Machine-learning estimates, not calculations

3C-SiC, 0 state of the Co interstitial / estimated r2SCAN / migration barrier 1.59 eV
C (Fd-3m), Al interstitial [-1], diamond-cubic / estimated r2SCAN / diffusion barrier 3.18 eV